Cd-site La in wurtzite-stannite CdCu2SiS4 was studied in ML-HSE (remark: further charges may be stable), where its (0/-1) charge transition level above the VBM equals 2.24 eV.
Within ML-DD-RSH-CAM, a Sc-on-Sn antisite in SnSc4O7 (No. 31) (remark: further charges may be stable) is found to have a (0/-1) charge transition level above the VBM of 3.89 eV.
Mg on K's site in KAg7Rh8S16 (Cm) was studied in ML-r²SCAN+rVV10 with HSE06 band edges (remark: further charges may be stable), where its (0/-1) charge transition level above the VBM equals 1.21 eV.
Mo on Sb's site in Y3Cu3Sb4 (I-43d) was studied in ML-r²SCAN with HSE06 band edges (remark: further charges may be stable), where its (0/-1) charge transition level above the VBM equals 0.34 eV.
Within ML-r²SCAN with HSE06 band edges, P-site C in SnZn2SiP4 (No. 82) (remark: further charges may be stable) is found to have a (0/-1) charge transition level above the VBM of 0.05 eV.
A N vacancy in Zn7Mg40SrN32 (No. 44) was studied in ML-r²SCAN with HSE06 band edges (remark: further charges may be stable), where its (0/-1) charge transition level above the VBM equals 2.39 eV.
Within ML-r²SCAN+rVV10 with HSE06 band edges, Al-site Cr in Al2CaBa2As4 (No. 12) (remark: further charges may be stable) is found to have a (0/-1) charge transition level above the VBM of 0.40 eV.
Within ML-r²SCAN with HSE06 band edges, a Ga vacancy in In2GaN3 (No. 8) (remark: further charges may be stable) is found to have a (0/-1) charge transition level above the VBM of 1.33 eV.
Within ML-DD-RSH-CAM, S vacancy in Sr4LaSc3Ag4S12 (Pnma) (remark: further charges may be stable) is found to have a (0/-1) charge transition level above the VBM of 2.54 eV.
S-site C in CdCu2SiSeS3 (No. 8) was studied in ML-HSE (remark: further charges may be stable), where its (0/-1) charge transition level above the VBM equals 0.83 eV.
Within ML-r²SCAN with HSE06 band edges, N on O's site in RaSi6ON8 (Imm2) (remark: further charges may be stable) is found to have a (0/-1) charge transition level above the VBM of 1.53 eV.
A substitutional Ga dopant in Ge (No. 194) was studied in ML-DD-RSH-CAM (remark: further charges may be stable), where its (0/-1) charge transition level above the VBM equals 0.01 eV.